Estimates for ideal, clean interfaces

According to ML-predicted r²SCAN+rVV10, LiPd(0001) [P-6m2] on Pd5B2(100) [C2/c] has a work per unit area to separate the interface into two free surfaces of 2.8 J/m².

At the ML-predicted r²SCAN+rVV10 level, Zr3AlN(010) [Cmcm] on SrCN2(01-12) [R-3m] (remark: this method failed a lab check: work of separation) shows a work per unit area to separate the interface into two free surfaces of 1.2 J/m².

According to ML-predicted r²SCAN+rVV10, NdS(100) [Fm-3m] on TiSb2(101) [I4/mcm] has a work per unit area to separate the interface into two free surfaces of 1.2 J/m².

At the ML-predicted r²SCAN+rVV10 level, ZrSi2(001) [Cmcm] on Y2C(0001) [R-3m] shows a work per unit area to separate the interface into two free surfaces of 2.4 J/m².